Predictions of a model fitted to DFT for possibly hypothetical materials (not first-principles results):

[ML-r²SCANh] tetragonal Sr2Ti(CN2)4 (I-42m): estimated energy band gap = 3.2 eV
[ML-r²SCAN] Ca13V2Zn2Pd3Au4 (Pmm2): estimated energy band gap = 0.0 eV
[ML-GGA-PBEsol] tetragonal Ti4VGa3 (I4/mcm): estimated energy band gap = 0.0 eV
[ML-r²SCAN+rVV10] CsAg5Cl8 (I-4): estimated energy band gap = 0.0 eV
[ML-r²SCAN+rVV10] monoclinic K4AuHCl2 (P2/m): estimated energy band gap = 3.0 eV
[ML-r²SCAN] hexagonal Zr8Mn17Fe3Ge14 (P-6m2): estimated energy band gap = 0.0 eV
[ML-r²SCAN] triclinic Sc4O5 (P-1): estimated energy band gap = 0.0 eV
[ML-r²SCAN] CsBiIn4S8 (R3m): estimated energy band gap = 1.0 eV
[ML-r²SCAN] orthorhombic Ba9Y6Sb2As14 (Pnma): estimated energy band gap = 0.5 eV
[ML-r²SCAN] tetragonal Be7Sn8BiAs16 (I-4): estimated energy band gap = 0.0 eV
[ML-r²SCAN0] tetragonal Ag2InBO4 (I-4): estimated energy band gap = 2.2 eV
[ML-r²SCAN] orthorhombic Zr15Al3Co4Sn2 (Amm2): estimated energy band gap = 0.0 eV
[ML-r²SCAN] Ba6In7Ir8Au (Fmmm): estimated energy band gap = 0.0 eV
[ML-r²SCAN] tetragonal CrMn2Pd (I-4m2): estimated energy band gap = 0.0 eV
[ML-r²SCAN] rhombohedral Ti3Pd2N2 (R-3m): estimated energy band gap = 0.0 eV
[ML-r²SCAN] MgAl3 (I4/mmm): estimated energy band gap = 0.0 eV
[ML-r²SCAN] triclinic Nb3W2Mo2 (P-1): estimated energy band gap = 0.0 eV
[ML-r²SCAN+rVV10] monoclinic Pu(HCrO3)2·2H2O (P21/c): estimated energy band gap = 1.0 eV
[ML-r²SCAN] triclinic PtAlNbO6 (P1): estimated energy band gap = 1.4 eV
[ML-r²SCAN+U] triclinic VW3O11F (P1): estimated energy band gap = 2.1 eV
[ML-r²SCAN] tetragonal Ag2Zn8Al (P4/mmm): estimated energy band gap = 0.0 eV
[ML-r²SCAN] Si2B3O7N (R32): estimated energy band gap = 6.1 eV
[ML-r²SCAN+U] orthorhombic ZnNiRuO4 (Imm2): estimated energy band gap = 0.2 eV
[ML-r²SCAN] monoclinic SrTiO2 (C2/m): estimated energy band gap = 0.0 eV
[ML-r²SCAN] orthorhombic LaIrY2 (Cmcm): estimated energy band gap = 0.0 eV
[ML-r²SCAN+rVV10] orthorhombic K4Ca4PoTe6 (Immm): estimated energy band gap = 2.0 eV
[ML-r²SCAN] tetragonal Cr4Co3Si7B2 (P4/nmm): estimated energy band gap = 0.0 eV
[ML-r²SCAN] tetragonal Ca2Ni4IrBi3 (P-4m2): estimated energy band gap = 0.0 eV
[ML-r²SCAN] Zr2Pt3Si4 (Cmce): estimated energy band gap = 0.0 eV
[ML-r²SCAN] orthorhombic LaIrGa2 (Cmcm): estimated energy band gap = 0.0 eV
[ML-r²SCAN] orthorhombic Ni3SnGe (Pnma): estimated energy band gap = 0.0 eV
[ML-r²SCAN+rVV10] tetragonal Ru3S (P4/nmm): estimated energy band gap = 0.0 eV